# Properties predicted by machine learning for possibly hypothetical materials (not first-principles results)

With ML-r²SCAN+rVV10, we obtain for amorphous Hf₀.₄₈Zr₀.₃₉Ta₀.₁₃O₂.₀₆₅ (remark: a learned potential made the glass) a formation energy of -3.6 eV/atom.
With ML-r²SCAN+rVV10, we obtain for amorphous WAlLaOxNy (W:Al:La = 69:24:7, O:N = 39:61) (remark: a learned potential made the glass) a formation energy of -1.5 eV/atom.
Calculations on amorphous Se₄₅Ta₃₆Te₁₉ with ML-r²SCAN+rVV10 (remark: a learned potential made the glass) yield a formation energy of -0.6 eV/atom.
Calculations on amorphous Zn₀.₈₁Si₀.₁₉O₁.₁₉ with ML-r²SCAN+rVV10 (remark: a learned potential made the glass) yield a formation energy of -1.9 eV/atom.
With ML-r²SCAN+rVV10, we obtain for amorphous Ti₀.₆₄Hf₀.₃₆O₂ (remark: a learned potential made the glass) a formation energy of -3.5 eV/atom.
With ML-r²SCAN+rVV10, we obtain for amorphous In₀.₅₆Zn₀.₃₈Sn₀.₀₆O₁.₃₄ (remark: a learned potential made the glass) a formation energy of -1.7 eV/atom.
Calculations on amorphous Si₀.₄₆Sn₀.₄₃Ta₀.₁₁O₂.₀₅₅ with ML-r²SCAN+rVV10 (remark: a learned potential made the glass) yield a formation energy of -2.4 eV/atom.
With ML-r²SCAN+rVV10, we obtain for amorphous Al₄₃C₂₈H₂₉ (density 2.169 g/cm³) (remark: a learned potential made the glass) a formation energy of 0.0 eV/atom.
Calculations on amorphous Ge₂₃Se₂₆Te₅₁ with ML-r²SCAN+rVV10 (remark: a learned potential made the glass) yield a formation energy of 0.0 eV/atom.
Calculations on amorphous Ta₀.₆₅Ti₀.₃P₀.₀₅O₂.₃₅ with ML-r²SCAN+rVV10 (remark: a learned potential made the glass) yield a formation energy of -3.1 eV/atom.
With ML-r²SCAN+rVV10, we obtain for amorphous SiBOxNy (Si:B = 74:26, O:N = 70:30) (remark: a learned potential made the glass) a formation energy of -2.2 eV/atom.
Calculations on amorphous Hf₀.₈₃Ti₀.₁₇O₂ with ML-r²SCAN+rVV10 (remark: a learned potential made the glass) yield a formation energy of -3.7 eV/atom.
With ML-r²SCAN+rVV10, we obtain for amorphous HfTaOxNy (Hf:Ta = 75:25, O:N = 12:88) (remark: a learned potential made the glass) a formation energy of -1.9 eV/atom.
With ML-r²SCAN+rVV10, we obtain for amorphous Ti42Nb32Si26 oxide (remark: a learned potential made the glass) a formation energy of -3.0 eV/atom.
With ML-DFT (r2SCAN), we obtain for amorphous N₅Ni₈₁Ti₈Zr₆ (remark: a learned potential made the glass) a formation energy of -0.1 eV/atom.
Calculations on amorphous Sn₀.₈₂Ga₀.₁₈O₁.₉₁ with ML-r²SCAN+rVV10 (remark: a learned potential made the glass) yield a formation energy of -1.8 eV/atom.